Estimates, from a fitted model

For each compound: ML-estimated forbidden gap [electron volts]; ML-estimated volume per atom [Å³ per atom]
BiOBr0.89I0.11, 2.26 21.4
Bi2Sb3O9, 2.94 13.34
scandium aluminum nitride (ScAlN2), 3.69 11.08
gallium indium phosphide (Ga0.94In0.06P) (space group #216), 2.26 20.6
Zn0.2Cd3.8HgS5, 1.86 24.9
Cd3AgAsSe6, 1.30 26.0
AgMnPS4, 2.55 21.0
MgGa2SiP4, 2.22 20.5
CuAs2 (space group P21/c), 0.99 18.48
Cd(NCO)2, 4.67 13.10
gallium indium arsenide (Ga0.1In0.9As) (space group #216), 0.49 27.3
potassium silver beryllium antimonide (K3.88Ag0.12BeSb2), 1.46 37.0
Mn2Sn0.99Ge0.01Se6, 1.03 23.3
CoGa1.92Al0.08S4, 2.05 19.95
LiCaGaF6, 10.26 12.11
thallium indium tin selenide (Tl0.88In0.8Sn0.12Se2), 1.74 28.5